Values estimated by a neural network for materials that may not exist (not first-principles results)

Crystal & Space group & System & Method & Result \\
\hline
tetragonal ZrLa$_3$K$_3$S$_8$ & No. 81 & - & ML-r2SCAN+rVV10 shifted to the HSE06 gap & ideal solar cell efficiency for a 0.5 μm thick absorber with direct absorption only 3.4 % \\
C7H8BBrO3 & P-1 & - & ML-r2SCAN+rVV10 & predicted minimum direct energy gap 3.57 eV \\
tetragonal Au$_3$MgLa$_2$Ge$_4$ & No. 115 & - & ML-r²SCAN & ε$_2$^inter(1.5 eV) 21.1 \\
tetragonal In$_2$TeSe$_4$ & No. 87 & 300 K & ML-r2SCAN+rVV10 & wavenumber below which vibrational modes carry 90% of the heat current 79 cm^-1 \\
orthorhombic Cu$_5$RhMg$_2$ & No. 55 & - & ML-r²SCAN & ρλ along the most favorable axis 12.6 ×10⁻¹⁶ Ω m² \\
orthorhombic CoSe$_2$ & No. 58 & - & ML-r²SCAN & spin polarization of the density of states at the Fermi level 99 % \\
tetragonal Tl$_2$Ba$_2$KF$_7$ & No. 139 & - & ML-HSE06 & reflectivity below the band gap 0.0547 \\
Co3B7O13I & R3c & - & ML-r2SCAN+U & magnetic polarization J 0.009 T \\
orthorhombic Sr$_2$Cu$_4$GeZnSe$_8$ & No. 47 & - & ML-r²SCAN & DOS at E$_F$ 0.320 per eV per atom \\
orthorhombic La$_2$Ca$_2$SiGeO$_8$ & No. 61 & - & ML-r²SCAN & total infrared intensity 10955 km/mol \\
Bi$_3$Ge$_3$O$_{14}$ScSn & Cmc2$_1$ & - & ML-r2SCAN shifted to the HSE06 gap + SOC & coefficient of direct absorption for 589 nm light 0.0 per μm \\
tetragonal ZnCaGe$_2$N$_4$ & No. 82 & - & ML-r2SCAN shifted to the HSE06 gap & optical anisotropy Δn in the long-wavelength limit 0.047 \\
SrMg2As2 & P-3m1 & - & ML-r2SCAN+rVV10 and r2SCAN & mean energy of the longitudinal polar phonons 30.0 meV \\
Ga4GeAs2Te & I-42m & - & ML-r2SCAN+rVV10 & VB1–VB2 splitting 0.000 eV \\
Cs$_2$ZnBr$_4$ & Pnma, #62 & - & ML-r2SCAN+rVV10 shifted to the HSE06 gap & Abbe no. 35.3 \\
orthorhombic RhCaSi$_2$ & No. 63 & - & ML-r²SCAN & shear wave velocity 3.03 km s⁻¹ \\